Learned estimates of DFT results for possibly hypothetical materials

With ML-r2SCAN+rVV10, we obtain for the interface between W (110) and ScN (001) (remark: this method failed a lab check) a work of adhesion (at most twice the metal's surface energy) of 2.21 J/m². Calculations on the interface between V (110) and BaF2 (111) with ML-r2SCAN+rVV10 (remark: this method failed a lab check) yield a work of adhesion (at most twice the metal's surface energy) of 0.79 J/m². With ML-r2SCAN+rVV10, we obtain for Ir(001) on ZrN(110) (rock salt structure) (remark: this method failed a lab check) a work of adhesion (at most twice the metal's surface energy) of 4.58 J/m². With ML-r2SCAN+rVV10, we obtain for Pt(001) on TaN-ended Ta2N(11−21) (ε-Fe2N structure) (remark: this method failed a lab check) a work of adhesion (at most twice the metal's surface energy) of 4.97 J/m². Calculations on the interface between Os (0001) and YAlO3 (100) with ML-r2SCAN+rVV10 (remark: this method failed a lab check) yield a work of adhesion (at most twice the metal's surface energy) of 1.54 J/m². With ML-r2SCAN+rVV10, we obtain for Y(0001) on Sn-ended CaSnO3(010) (orthorhombic perovskite structure) (remark: this method failed a lab check) a work of adhesion (at most twice the metal's surface energy) of 2.48 J/m². With ML-r2SCAN+rVV10, we obtain for the interface between Au (111) and Al-terminated V2AlC (0001) (remark: this method failed a lab check) a work of adhesion (at most twice the metal's surface energy) of 2.46 J/m². Calculations on the interface between Na (110) and Ta2O5 (110) with ML-r2SCAN+rVV10 (remark: this method failed a lab check) yield a work of adhesion (at most twice the metal's surface energy) of 0.53 J/m². Calculations on the interface between Ca (111) and PbF2 (111) with ML-r2SCAN+rVV10 (remark: this method failed a lab check) yield a work of adhesion (at most twice the metal's surface energy) of 0.97 J/m². Calculations on the interface between Au (111) and Ta2C (0001) with ML-r2SCAN+rVV10 (remark: this method failed a lab check) yield a work of adhesion (at most twice the metal's surface energy) of 2.45 J/m². With ML-r2SCAN+rVV10, we obtain for TiN(001) on Mo2C(111) (ζ-Fe2N structure) (remark: this method failed a lab check) a work of adhesion (at most twice the metal's surface energy) of 2.87 J/m². Calculations on AgMg(110) on NaF(001) (rock salt structure) with ML-r2SCAN+rVV10 (remark: this method failed a lab check) yield a work of adhesion (at most twice the metal's surface energy) of 0.373 J/m². Calculations on the interface between Ga (010) and LaGaO3 (120) with ML-r2SCAN+rVV10 (remark: this method failed a lab check) yield a work of adhesion (at most twice the metal's surface energy) of 1.08 J/m². With ML-r2SCAN+rVV10, we obtain for Pt(111) on W2C(111) (ζ-Fe2N structure) (remark: this method failed a lab check) a work of adhesion (at most twice the metal's surface energy) of 4.23 J/m². Calculations on CuAu(101) on KCl(110) (rock salt structure) with ML-r2SCAN+rVV10 (remark: this method failed a lab check) yield a work of adhesion (at most twice the metal's surface energy) of 0.457 J/m². With ML-r2SCAN+rVV10, we obtain for the interface between Bi (0001) and Al2SiO5 (101) (remark: this method failed a lab check) a work of adhesion (at most twice the metal's surface energy) of 0.289 J/m². With ML-r2SCAN+rVV10, we obtain for Cu3Au(111) on YF3(111) (β-YF3 structure) (remark: this method failed a lab check) a work of adhesion (at most twice the metal's surface energy) of 0.54 J/m². Calculations on the interface between Nb (110) and Ta-terminated Ta2N (0001) with ML-r2SCAN+rVV10 (remark: this method failed a lab check) yield a work of adhesion (at most twice the metal's surface energy) of 5.0 J/m². Calculations on the interface between Pb (001) and MoB2 (01−12) with ML-r2SCAN+rVV10 (remark: this method failed a lab check) yield a work of adhesion (at most twice the metal's surface energy) of 0.93 J/m². Calculations on the interface between Pd (111) and ε-TaN-structured TaN (11−20) with ML-r2SCAN+rVV10 (remark: this method failed a lab check) yield a work of adhesion (at most twice the metal's surface energy) of 2.65 J/m². With ML-r2SCAN+rVV10, we obtain for Sb(0001) on Ga-ended Ti2GaC(0001) (211 MAX structure) (remark: this method failed a lab check) a work of adhesion (at most twice the metal's surface energy) of 0.58 J/m². Calculations on Rh(111) on N-ended TaN(11−21) (ε-TaN structure) with ML-r2SCAN+rVV10 (remark: this method failed a lab check) yield a work of adhesion (at most twice the metal's surface energy) of 3.44 J/m². Calculations on the interface between Cu3Au (111) and LaOBr (001) with ML-r2SCAN+rVV10 (remark: this method failed a lab check) yield a work of adhesion (at most twice the metal's surface energy) of 0.378 J/m². Calculations on the interface between Ag (001) and Ti5Si3 (10−10) with ML-r2SCAN+rVV10 (remark: this method failed a lab check) yield a work of adhesion (at most twice the metal's surface energy) of 2.39 J/m².